# A fitted model's guesses for real and hypothetical materials (not first-principles results)

Ni₆Pd₃Pt₂Rb₆S₁₆Zn₂ (Fmmm, no. 69) | ML-HSE06 | estimated band-gap energy: 1.94 eV
AsHoOZn (P3̄m1, no. 164) | ML-G0W0 with spin-orbit coupling (remark: 4f levels left out) | estimated band-gap energy: 1.60 eV